Machine-learning estimates (not simulated directly)

When BeSnAs2 (space group Pccn) is calculated with ML-HSE06 with spin-orbit coupling where it matters, averaged at 300 K, over all directions, the average hole effective mass (HSE06) is 0.306 mₑ.

We ran ML-r2SCAN meta-GGA on Al5In2Ga5Ge12 (space group P4/mmm) and found that its predicted energy gap is 0.00 eV.

When melt-quenched amorphous tellurium tantalum lanthanum oxide (Te0.46Ta0.42La0.12O2.15) is calculated with ML-r2SCAN meta-GGA (remark: a learned potential made the glass), the E_form is -2.33 eV atom⁻¹.

When a vacancy on the Bi sublattice in Ca7Zr(BiO3)6 (space group R-3) is calculated with ML-r²SCAN with HSE06 band edges (remark: further charges may be stable), the E(+/0) - E_VBM is 0.90 eV.

When amorphous B76N24 at 2.432 g/cm³ is calculated with ML-r²SCAN+rVV10 (remark: a learned potential made the glass), the E_form is -0.29 eV atom⁻¹.

When LaYAuGa (space group R3m) is calculated with ML-r2SCAN meta-GGA, the compression modulus is 65 GPa.

We ran ML-r2SCAN meta-GGA on the (10-11) FrMgSb surface (space group P6_3/mmc) and found that its surface energy σ is 0.32 J/m2.

We ran ML-r²SCAN with HSE06 band edges on a Sb-on-F antisite in BaZnSbF (space group P4/nmm) (remark: further charges may be stable) and found that its E(+/0) - E_VBM is 0.28 eV.

We ran ML-HSE06 with spin–orbit coupling on an InGaAs (In fraction 0.4375)/GaSb heterostructure (substrate: In0.875Al0.125As(001)) (remark: this method failed a lab check) and found that its valence-band offset (In0.4375Ga0.5625As minus GaSb) is -0.51 eV.

When the (100) TaTcGe4 surface (space group P2_1/m) is calculated with ML-r2SCAN meta-GGA, the vacuum work function is 4.67 eV.

When a Mg-on-Sr antisite in Sr3MgPdO6 (space group R-3c) (growth conditions giving the lowest defect formation energy) is calculated with ML-r²SCAN with HSE06 band edges (remark: further charges may be stable), the defect formation energy at mid-gap is 1.48 eV.

We ran ML-HSE06 with spin–orbit coupling on an In0.1875Ga0.8125As0.3125Sb0.6875/In0.25Al0.75As0.5Sb0.5 heterostructure (substrate: InP(001)) (remark: this method failed a lab check) and found that its conduction-band offset (In0.25Al0.75As0.5Sb0.5 minus In0.1875Ga0.8125As0.3125Sb0.6875) is 0.46 eV.

We ran ML-r2SCAN meta-GGA on the (01-11) Sc2CrO6 surface (space group P321) and found that its surface energy σ is 0.75 J/m2.

We ran ML-r2SCAN meta-GGA on ZnGa on a-ZrO2 (remark: a learned potential made the glass) and found that its unrelaxed W_sep is 0.86 J/m2.

When Tl3(NpF6)F6 (space group R-3c) is calculated with ML-HSE06 hybrid DFT, the predicted energy gap is 1.60 eV.

We ran ML-r2SCAN meta-GGA on Nb5Cu4Al4 (space group P-3) and found that its ρ(300 K) is 54 μΩ cm.